Calculated results with some random noise added

- 4H-SiC (P63mc), Ga_Si-C_i complex: approximate HSE06 0/-1 thermodynamic level below the CBM 1.14 eV
- wurtzite AlN, complex of substitutional silicon on the aluminum sublattice and substitutional yttrium on the aluminum sublattice: approximate HSE06 distance of the 0/-1 level below the conduction band 0.14 eV
- zinc-blende ZnSe (F-43m), In on Zn's site next to a vacancy of Zn: approximate HSE06 (remark: the host may rearrange around In_Zn–v_Zn(+1)) E_C − ε(+1/0) 2.59 eV
- monoclinic Ga2O3, first-neighbour pair formed by N occupying one O site and a single O vacancy: approximate HSE06 +1/-1 transition level relative to the CBM (downward) 1.36 eV
- α-quartz SiO2 (P3221), N at a site normally held by O and B substituting for Si on neighbouring sites: approximate HSE06 ε(+1/0) measured down from the conduction band edge 5.24 eV
- α-Al2O3, nearest-neighbor pair of Ti in place of one Al atom and Si on the Al site: approximate HSE06 energy of the +2/+1 transition below the conduction band bottom 4.21 eV
- monoclinic ZrO2, Nb_Zr substitution next to Sr substituting for Zr: approximate HSE06 (remark: the host may rearrange around Nb_Zr–Sr_Zr(+1)) depth of the +1/-1 level below the CBM 4.28 eV